Estimated by a model fitted to DFT

crystal & method & work of separation [J/m²] \\
\hline
Fm3̄m Co₂FeSi (111) on P6₃/mmc Ti (0001) & ML-predicted r²SCAN+rVV10 & 5.34 \\